These calculated values have been blurred a little, so none is exact.

Approximate r2SCAN+rVV10 with HSE06 band edges valence offset (film less substrate) for the yttrium nitride (100)/phosphorus(010) heterojunction: 0.14 eV.
For the calcium cyanamide (11-20)/indium oxyfluoride (111) heterojunction, approximate r2SCAN+rVV10 with HSE06 band edges gives the valence offset (film less substrate) as about 2.74 eV.
The short answer is that the approximate r2SCAN+rVV10 with HSE06 band edges valence offset (film less substrate) for the Na3AgO2(110)/Mg2NF(001) heterojunction is about 0.95 eV.
Checked the approximate r2SCAN+rVV10 with HSE06 band edges valence offset (film less substrate) for Pna21 CdP2(100) on P-43m Cu3VS4(100) and got about 1.08 eV.
We report the approximate r2SCAN+rVV10 with HSE06 band edges valence offset (film less substrate) for I-42d AgAlTe2(101) on F-43m ThNiSn(110) as about -0.99 eV.
With approximate r2SCAN+rVV10 with HSE06 band edges, the valence offset (film less substrate) for the Sr3BiN(110)/cubic cadmium selenide (110) heterojunction is about 1.63 eV.
The value we adopt for the approximate r2SCAN+rVV10 with HSE06 band edges valence offset (film less substrate) of the barium zirconate (100)/orthorhombic strontium zirconate (010) heterojunction is 0.44 eV.
What does approximate r2SCAN+rVV10 with HSE06 band edges give for the valence offset (film less substrate) of C2/m Al2O3(100) on C2/m Ga2O3(100)? 0.89 eV.
The approximate r2SCAN+rVV10 with HSE06 band edges data give the valence offset (film less substrate) for F-43m AlP(100) on C2/m Gd3BiO3(100) (remark: 4f levels left out) as -2.21 eV.
In the approximate r2SCAN+rVV10 with HSE06 band edges description of the hafnium oxide (010) [Pbca]/lutetium niobate (010) heterojunction, the valence offset (film less substrate) is about 0.20 eV.
For the potassium antimonide (0001)/4H silicon carbide (0001)A heterojunction, the valence offset (film less substrate) at the approximate r2SCAN+rVV10 with HSE06 band edges level of theory is about 0.5 eV.
We report the approximate r2SCAN+rVV10 with HSE06 band edges valence offset (film less substrate) for Cmcm Gd3NbO7(100) on R-3m CaCN2(01-12) (remark: 4f levels left out) as -1.36 eV.
Approximate r2SCAN+rVV10 with HSE06 band edges | the hexagonal molybdenum disulfide (0001)/aluminum nitride (0001)A heterojunction | valence offset (film less substrate) | 0.96 eV
